Estimates, from a fitted model

Columns: ML-estimated band gap [eV]; ML-estimated static dielectric constant; ML-estimated atomic volume [Å³ per atom]; ML-estimated total thermal conductivity [W/(cm K)]
Mg2HgSe4 1.70, 13, 25.4, 0.0087
Sm2CCl2 0.40, 17, 23.4, 0.0319
EuGe6P8 1.08, 16, 21.1, 0.0338
TiAgS2 0.70, 28, 18.05, 0.0093
KY2ScO5 5.16, 16, 14.30, 0.0258
RbYSe2 3.23, 11, 30.2, 0.0242
Na2.25K0.75CaMnN3 1.16, 12, 15.75, 0.0278
Tb2ZnSn2H6S11 2.32, 11, 19.30, 0.0090